Crystal  Symmetry  Case  Functional  c-axis phonon thermal conductivity k_ph [W/(m K)]
LiNiF3  Cmcm  at 300 K  ML-r2SCAN  6
ScAl3Sb4  Cm, #8  300 K  ML-r2SCAN  13
KSbTe2  I4/mcm, #140  300 K  ML-r2SCAN+rVV10  1.3
LaAlTe3  C2/m  at 300 K  ML-r2SCAN+rVV10  1.4
Ba5MnO6  C2/m, #12  300 K  ML-r2SCAN+U  1.3
monoclinic Gd2WO6  -  300 K  ML-r2SCAN  4
CaFe2O4-type SrIn2O4  -  300 K  ML-r2SCAN  6
CaSiNP  Cc, #9  300 K  ML-r2SCAN  5
Sr2MnPO  P21/m, #11  300 K  ML-r2SCAN  3.5
SrTi4O9  P4/n, #85  300 K  ML-r2SCAN  3.2
BaTa2O6  C2221, #20  300 K  ML-r2SCAN  2.3
La2ScAl3Se9  P63mc, #186  300 K  ML-r2SCAN+rVV10  1.0
CoZrSbO6  P42nm, #102  300 K  ML-r2SCAN+U  9
Ce3AgSiTe7  P63, #173  300 K  ML-r2SCAN  1.1
Sr2Ge3O8  C2/m, #12  300 K  ML-r2SCAN  7
Tm2Ni2AlBi  I-42d  at 300 K  ML-r2SCAN  5